Values estimated by a neural network for known or invented materials:

We ran ML-r2SCAN+rVV10 on a SnTe(100) (Fm-3m)/BaTe3(001) (P-421m) stack (remark: this method failed a lab check) and found that its work of separation W_sep is 0.4 J/m2.
When a CrO2(100) (P42/mnm)/Si2N2O(110) (Cmc21) stack is calculated with ML-r2SCAN+rVV10 (remark: this method failed a lab check), the work of separation W_sep is 1.8 J/m2.
We ran ML-r2SCAN+rVV10 on a HfB2(11-20) (P6/mmm)/LaCd(110) (Pm-3m) stack (remark: this method failed a lab check) and found that its work of separation W_sep is 3.2 J/m2.
When Pa-3 PdSb2(100) on Pnnm OsP2(001) is calculated with ML-r2SCAN+rVV10 (remark: this method failed a lab check), the work of separation W_sep is 2.0 J/m2.
We ran ML-r2SCAN+rVV10 on a NbN(10-10) (P-6m2)/CdSe(10-10) (P63mc) stack (remark: this method failed a lab check) and found that its work of separation W_sep is 0.4 J/m2.
We ran ML-r2SCAN+rVV10 on a BaAl2O4(0001) (P6322)/LiZn(111) (Fd-3m) stack (remark: this method failed a lab check) and found that its work of separation W_sep is 1.8 J/m2.
When a Rb2PtCl6(110) (Fm-3m)/Ba2TiSi2O8(100) (P4bm) stack is calculated with ML-r2SCAN+rVV10 (remark: this method failed a lab check), the work of separation W_sep is 0.4 J/m2.
When a Ga2AsP(112) (P-4m2) [zincblende (110)]/Cs2ZrCl6(100) (Fm-3m) stack is calculated with ML-r2SCAN+rVV10 (remark: this method failed a lab check), the work of separation W_sep is 0.2 J/m2.